Surrogate-model predictions (not simulated directly)

With ML-r2SCAN+rVV10, we obtain for P213 PtAl(100) on P-62m Yb3Si5(10-10) (remark: this method failed a lab check) an ideal work of separation (W_sep) of 2.33 J/m².
With ML-r2SCAN+rVV10, we obtain for Pnnm In4Se3(010) on Cmcm La3TaO7(001) (remark: this method failed a lab check) an ideal work of separation (W_sep) of 0.71 J/m².
With ML-r2SCAN+rVV10, we obtain for the rhombohedral Zr3O(0001)/tetragonal BaZrN2(001) interface (remark: this method failed a lab check) an ideal work of separation (W_sep) of 1.57 J/m².
With ML-r2SCAN+rVV10, we obtain for the hexagonal Ti(0001)/SiC(100) (F-43m) interface (remark: this method failed a lab check) an ideal work of separation (W_sep) of 6.17 J/m².